Estimates for ideal, clean interfaces

F-43m SiC (110) deposited on Fm-3m Na2S (110) by surrogate r2SCAN+rVV10 => work of separation 1 J/m²
Pm-3m LiTl (100) deposited on Pm-3m AuZn (110) by surrogate r2SCAN+rVV10 => work of separation 1.8 J/m²
P4/mcc NbTe4 (111) deposited on P6/mmm ZrB2 (10-11) by surrogate r2SCAN+rVV10 => work of separation 2 J/m²
Fd-3m LaNi2 (111) deposited on Pm-3m TbHg (110) by surrogate r2SCAN+rVV10 => work of separation 2.3 J/m²
Pa-3 MgSe2(100) on Fm-3m BaO(100) by surrogate r2SCAN+rVV10 => work of separation 0.5 J/m²
P63/mmc Tc (0001) deposited on I4/m Zr5Te4 (110) by surrogate r2SCAN+rVV10 => work of separation 2.2 J/m²
P21 HfZrO4 (001) [ferroelectric hafnia (100)] deposited on Fm-3m GeTe (110) by surrogate r2SCAN+rVV10 => work of separation 0.4 J/m²
P21/c LaVO4(001) on P-3m1 Ho2O2Se(0001) by surrogate r2SCAN+rVV10 => work of separation 1.1 J/m²
Pnma GdGaO3 (001) deposited on P42/mnm MgF2 (100) by surrogate r2SCAN+rVV10 => work of separation 1.7 J/m²
P-6m2 NbN(10-12) on Fm-3m NaBr(100) by surrogate r2SCAN+rVV10 (remark: this method failed a lab check: work of separation) => work of separation 1 J/m²
I4/mcm Zr2Ni (110) deposited on Pnma Sr2Si (100) by surrogate r2SCAN+rVV10 (remark: this method failed a lab check: work of separation) => work of separation 1.8 J/m²
interface between CuPd (110) and wolframite-structured MgWO4 (010) by surrogate r2SCAN+rVV10 (remark: this method failed a lab check: a work of adhesion's change between two substrates) => work of separation 0.8 J/m²